Q: What does ML-r2SCAN with HSE06 band edges give for Sr on Nb's site in Sr4TaNbN6 (Pm) (in the growth that favours it most) (remark: further charges may be stable)?
A: The formation energy with Fermi level at valence band top (charge +2) is 1.6 eV.

Q: What does ML-r2SCAN+U give for the rubidium sodium iron fluoride Rb2NaFeF6 (Fm-3m)?
A: The highest phonon frequency is 536 cm-1.

Task: estimate the ML-r2SCAN+U result for SrMoSbO6 (C2/c).
Answer: isochoric specific heat at 298 K 0.43 J/(g K)

Task: estimate the ML-DFT (r2SCAN) result for Ag5PO4F2 (Amm2).
Answer: hole Frohlich coupling 5